Estimates from a network trained on simulations for known or invented materials (not first-principles results).

Within ML-DD-RSH-CAM, Mg-site Li in MgO (magnesium oxide) (P4_2/mnm) (remark: further charges may be stable) is found to have a transition level above valence band (0/-1) of 2.84 eV.
Within ML-DFT (r2SCAN), substitutional Mg in Ge (germanium) (Fd-3m) (remark: further charges may be stable) is found to have a transition level above valence band (0/-1) of 0.03 eV.
Within ML-r2SCAN+rVV10 with HSE06 band edges, La-site Y in LaAsSe4 (I4_1/acd) (remark: further charges may be stable) is found to have a transition level above valence band (0/-1) of 1.98 eV.
B-site Be in LaBO3 (lanthanum borate) (P2_1/m) was studied in ML-r2SCAN with HSE06 band edges (remark: further charges may be stable), where its transition level above valence band (0/-1) equals 1.10 eV.
Interstitial Se in Tb3CrSe6 (Pnnm) was studied in ML-r2SCAN with HSE06 band edges (remark: further charges may be stable; 4f levels left out), where its transition level above valence band (0/-1) equals 0.84 eV.
The H interstitial in Cr2GaRbO8 (C2/m) was studied in ML-r2SCAN with HSE06 band edges (remark: further charges may be stable), where its transition level above valence band (0/-1) equals 3.81 eV.
V on Cu's site in CuCdAlS3 (C222) was studied in ML-hybrid DFT (HSE06) (remark: further charges may be stable), where its transition level above valence band (0/-1) equals 2.44 eV.
Within ML-r2SCAN+rVV10 with HSE06 band edges, Np-site Al in NpBr3 (neptunium tribromide) (P6_3/m) (remark: further charges may be stable) is found to have a transition level above valence band (0/-1) of 1.67 eV.